Surrogate-model predictions

compound; symmetry; case; method; result
monoclinic HfO2; P21/c; Zr on Hf's site next to interstitial K; surrogate HSE06; binding energy (positive if they attract) (Zr_Hf(0) + K_i(0) → Zr_Hf–K_i(0)) 0.36 eV
β-gallium oxide; -; Ag_Ga-V_Ga complex; ML-predicted HSE06; binding energy (positive if they attract) (Ag_Ga(-2) + v_Ga(-1) → Ag_Ga–v_Ga(-3)) -0.02 eV
3C-silicon carbide; -; B_Si-Fe_i complex; ML-estimated HSE06; binding energy (positive if they attract) (Fermi level at the valence band's top) 2.25 eV
w-aluminum nitride; -; Fe_Al-Zr_Al complex; estimated HSE06; binding energy (positive if they attract) (Fe_Al(-1) + Zr_Al(-1) → Fe_Al–Zr_Al(-2)) 0.38 eV
alpha-alumina; R-3c; Be_Al-Li_Al complex; surrogate HSE06; binding energy (positive if they attract) (Fermi level at the valence band's top) -0.08 eV
monoclinic zirconia; P2_1/c; In_Zr-W_Zr complex; ML-estimated HSE06; binding energy (positive if they attract) (In_Zr(-1) + W_Zr(+1) → In_Zr–W_Zr(0)) 0.35 eV
wurtzite GaN; P63mc; Si on Ga's site next to interstitial Ni; estimated HSE06; binding energy (positive if they attract) (Fermi level at the valence band's top) -1.25 eV